Approximate values from a learned model for materials that may not exist:

[ML-r2SCAN+U and HSE06] Mg14MnVO16 (Pmmm): ε(0) = 10.2
[ML-r2SCAN and r2SCAN+rVV10] SnGeF4 (C2): ε(0) = 14.6
[ML-PBE0] Zr15TiGaAsO35 (#62): ε(0) = 28.4
[ML-r2SCAN, with HSE06's ε∞] Mn3VO6 (P1): ε(0) = 22.2
[ML-r2SCAN and r2SCAN+rVV10] MgHg2Te3 (#9): ε(0) = 15.5
[ML-r²SCAN] LaHfZr4GeNbO16 (P21): ε(0) = 27.6
[ML-r2SCAN and r2SCAN+rVV10] silver bromide (#141): ε(0) = 9.7
[ML-r2SCAN and r2SCAN+rVV10] HNdS2 (#227): ε(0) = 11.5
[ML-r2SCAN and r2SCAN+rVV10] FrPaS3 (#221): ε(0) = 29.5
[ML-r²SCAN] CsPO3 (R3c): ε(0) = 5.51
[ML-r2SCAN and r2SCAN+rVV10] LiSnSe2 (#2): ε(0) = 21.3
[ML-r²SCAN] NaAl(CO3)F2 (Pnma): ε(0) = 5.25